Estimated by a model fitted to DFT

formula, theory, remark, work of separation [J/m²]
P63/mmc Ti(0001) on top of P-3m1 SnSe2(0001), ML-r2SCAN+rVV10, this method failed a lab check: work of separation, 3.79
Im-3m W(111) on top of Pm-3m YbIn(111), ML-r2SCAN+rVV10, -, 3.02
Fm-3m RbCl(100) on top of Fm-3m CdF2(111), ML-r2SCAN+rVV10, -, 0.34
Fm-3m CoSi2(110) on top of P4/nmm TmOI(001), ML-r2SCAN+rVV10, this method failed a lab check: work of separation, 0.35
Pm-3m ScAl3(100) on top of P63/mmc AgCoO2(0001), ML-r2SCAN+rVV10, this method failed a lab check: work of separation, 2.61
Fm-3m Al(111) on top of I-42d CdSnP2(110), ML-r2SCAN+rVV10, this method failed a lab check: work of separation, 1.08
Pm-3m CoGa(110) on top of P63/mmc MnTe(10-12), ML-r2SCAN+rVV10, this method failed a lab check: work of separation, 1.38
P4/nmm AgLaOS(001) on top of Pnma PbBi2S4(001), ML-r2SCAN+rVV10, -, 1.02
F-43m GaAs(110) on P-4m2 InGaP2(112) [zincblende (110)], ML-r2SCAN+rVV10, -, 1.77
Pnma MoGe2(001) on top of C2/c ZnSiO3(110), ML-r2SCAN+rVV10, this method failed a lab check: work of separation, 1.36
In(101)/GaN(11−20), ML-r2SCAN+rVV10, this method failed its lab check, 1.18
I4/mmm RbAgO(101) on I4/mcm Ba3SiO5(110), ML-r2SCAN+rVV10, -, 1.27
Fm-3m Au(100) on top of Pbcn W2C(111), ML-r2SCAN+rVV10, -, 3.38
I4/mmm Rb2HgO2(001) on top of P4mm PbTiO3(100), ML-r2SCAN+rVV10, -, 1.61
P-31m Ta2N(0001) on Pa-3 PdSb2(111), ML-r2SCAN+rVV10, -, 3.4
Fm-3m NbN(100) on top of R-3m SmSI(0001), ML-r2SCAN+rVV10, this method failed a lab check: work of separation, 0.53
P-3m1 SiTe2(0001) on top of R-3m Al4C3(0001), ML-r2SCAN+rVV10, this method failed a lab check: work of separation, 0.48
P-6m2 ZrTe(10-10) on top of Fd-3m LaRh2(100), ML-r2SCAN+rVV10, -, 1.9
Pa-3 PdAs2(110) on Fd-3m ZnRh2O4(110), ML-r2SCAN+rVV10, this method failed a lab check: work of separation, 2.56
P6/mmm LaGa2(10-12) on top of Fm-3m PbS(110), ML-r2SCAN+rVV10, this method failed a lab check: work of separation, 1.47
Ir(111)/baddeleyite-type HfO2(001), ML-r2SCAN+rVV10, this method failed a lab check: a work of adhesion's change between two substrates, 1.48
I4/mcm Ta2B(001) on top of C2/m SrBi2O4(100), ML-r2SCAN+rVV10, this method failed a lab check: work of separation, 1.25
P6/mmm SrPd5(10-10) on P63mc ZnO(11-20), ML-r2SCAN+rVV10, this method failed a lab check: work of separation, 1.45
P63/mmc MnTe(0001) on top of Immm Sr2PdO3(001), ML-r2SCAN+rVV10, -, 0.41
Immm V3B4(001) on P63/mmc LiO(0001), ML-r2SCAN+rVV10, this method failed a lab check: work of separation, 4.42
Fm-3m CsH(110) on top of I4/mmm CaO2(001), ML-r2SCAN+rVV10, -, 0.48
Im-3m Na(110) on top of P42/mnm V8N(110), ML-r2SCAN+rVV10, -, 1.29
Pnnm CrB4(101) on I4/mmm Gd2BiO2(001), ML-r2SCAN+rVV10, -, 2.87
Ir(111) on PbO(001) (litharge structure), ML-r2SCAN+rVV10, this method failed a lab check: a work of adhesion's change between two substrates, 1.17
Fm-3m HfN(100) on top of Fm-3m BaF2(111), ML-r2SCAN+rVV10, this method failed a lab check: work of separation, 0.95
I4/mmm NbPd3(001) on Cmc21 BaMgF4(010), ML-r2SCAN+rVV10, this method failed a lab check: work of separation, 0.69
P63/mmc Cr2AlC(0001) on Imm2 Cu2SnTe3(101), ML-r2SCAN+rVV10, -, 2.74